Estimated by a model fitted to DFT

ML-HSE06 gives the Ca_Ge-Cu_i pair in rutile GeO2 a complex binding energy for total charge +1 of 1.87 eV. ML-estimated HSE06 gives Fe on the Si sublattice adjacent to Y occupying one Zr site in zircon, ZrSiO4 (remark: shallow levels aren't counted) a position of the +1/0 level above the VBM of 0.2 eV. ML-predicted HSE06 gives the As_Mo-Te_S pair in 2H-MoS2 a binding energy of the neutral pair of 0.29 eV. ML-r2SCAN gives Fe_int carrying total charge +2 in Hf0.5Zr0.5O2 in hafnia's polar orthorhombic form, with Hf and Zr in alternate (001) planes a migration barrier of 2.27 eV. estimated HSE06 gives Ta replacing a Hf atom paired with a Na interstitial in monoclinic HfO2 a binding energy (positive if they attract) (Ta_Hf(-1) + Na_i(0) → Ta_Hf–Na_i(-1)) of 0.45 eV. ML-predicted HSE06 predicts that a complex of substitutional W on the Ga site and an extra O atom between lattice sites at nearest-neighbour separation in β-Ga2O3 has a binding energy at E_F = mid-gap of 1.14 eV. ML-estimated HSE06 gives the Al_W-O_Se pair in 2H-WSe2 [P63/mmc] a charge-conserving binding energy for Al_W(-1) + O_Se(0) → Al_W–O_Se(-1) of 0.45 eV. ML-estimated HSE06 gives a nearest-neighbor pair of a missing P atom and O at a P site in zinc-blende InP [F-43m] a neutral-state association energy of 1.03 eV. ML-r2SCAN predicts that interstitial Ge diffusion in Cu2O [Pn-3m] (cuprite, charge +2) has a migration barrier of 0.52 eV. surrogate HSE06 predicts that Sr on the B sublattice next to F occupying one N site in cubic BN has a binding energy when E_F lies at the valence band's top of 1.46 eV. ML-estimated r2SCAN gives C_Si bound to a nearest-neighbour Si vacancy in TiSi2 [Fddd] (C54) a hopping barrier for long-range diffusion of 0.95 eV. ML-predicted HSE06 predicts that the B-on-Ti substitution next to Si substituting for O in rutile TiO2 (remark: shallow levels aren't counted) has a -1/-2 ionization level above the VBM of 2.98 eV. ML-HSE06 hybrid DFT predicts that vanadium interstitial migration in monoclinic zirconia [P2_1/c] (charge state +3) has a migration barrier of 2.28 eV. ML-HSE06 gives the B_Si-Ga_O pair in α-quartz SiO2 a binding energy of the complex formed via B_Si(+1) + Ga_O(+3) → B_Si–Ga_O(+4) of 4.34 eV. estimated HSE06 predicts that the Ca_Zn substitutional defect next to H at an interstitial site in ZnTe [F-43m] has a defect-pair binding energy for Ca_Zn(0) + H_i(-1) → Ca_Zn–H_i(-1) of 0.19 eV. ML-estimated HSE06 gives a complex of substitutional Se on the As site and Ta occupying one B site at nearest-neighbour separation in cubic BAs a stabilization energy of the pair in Se_As(+1) + Ta_B(0) → Se_As–Ta_B(+1) of 0.69 eV. ML-estimated HSE06 predicts that migration of interstitial S in Sc2O3 [Ia-3] (bixbyite, charge 0) has a migration barrier of 1.47 eV. ML-HSE06 predicts that Hf on the Zn sublattice and a single Br atom replacing S on neighbouring sites in zinc-blende ZnS [F-43m] has a fixed-charge binding energy for Br_S(+1) + Hf_Zn(0) → Br_S–Hf_Zn(+1) of 0.59 eV. estimated HSE06 gives one Ga atom in place of a host As atom with the Fe_Ga substitutional defect as its nearest neighbour in zinc-blende GaAs [F-43m] (remark: shallow levels aren't counted) a transition level below conduction band (+1/0) of 1.08 eV. surrogate r2SCAN predicts that Ni-site Cd with an adjacent Ni vacancy in Ni (fcc) has a long-range migration barrier of 1.35 eV. surrogate HSE06 gives substitutional H on the C site immediately neighbouring Ga substituting for C in 4H-SiC [P63mc] a binding energy for all-neutral constituents of 2 eV. estimated HSE06 gives the C_O substitutional defect paired with the Be interstitial at nearest-neighbour distance in α-Al2O3 (remark: shallow levels aren't counted) a 0/-2 level below the conduction band minimum of 0.49 eV. ML-predicted HSE06 predicts that a nearest-neighbor pair of a K atom at an interstitial site and S replacing a Ge atom in germanium (remark: shallow levels aren't counted) has a transition level above valence band (+1/0) of 0.74 eV. estimated HSE06 predicts that the Ca_Ga-Mn_Ga complex in 3C-GaP has a reaction energy gain for Ca_Ga(-1) + Mn_Ga(0) + h⁺ → Ca_Ga–Mn_Ga(0) of 0.3 eV. ML-estimated HSE predicts that the complex formed by vanadium in an interstitial position and a substitutional Ca impurity at the Ga site in wurtzite GaN [#186] has a pair binding energy (energy cost of separating the pair) for Ca_{Ga}^- + vanadium_{i}^2+ -> (Ca_{Ga}–vanadium_{i})^+ of 1.4 eV. ML-HSE06 gives Nb(i) with charge +5 in Y2O3 (bixbyite) a diffusion barrier of 2.07 eV. ML-estimated HSE06 hybrid DFT predicts that a pair made of a vanadium interstitial and substitutional Al in diamond cubic Si (remark: shallow levels aren't counted) has a transition level above valence band (+2/+1) of 0.02 eV. ML-estimated r2SCAN gives Li substituting Ta and migrating via a Ta vacancy in TaN [P-6m2] (WC-type) a kinetic barrier to long-range diffusion of 3.2 eV. ML-HSE06 predicts that sulfur at a carbon site next to a nickel atom at an interstitial site in diamond has a pair binding energy for a Fermi level at mid-gap of 1.45 eV. estimated HSE06 gives Cu on In's site next to Sb on In's site in bixbyite In2O3 [Ia-3] a defect-pair binding energy for Cu_In(-2) + Sb_In(+2) → Cu_In–Sb_In(0) of 1.62 eV. ML-HSE06 predicts that a complex of Hf on the Al sublattice and a single Mo atom replacing Al at nearest-neighbour separation in wurtzite AlN (remark: shallow levels aren't counted) has a transition level above valence band (+4/+3) of 0.33 eV. ML-r2SCAN gives diffusing Hf interstitials in the +4 charge state in LiTaO3 [R3c] (rhombohedral) an activation energy for migration of 3.33 eV.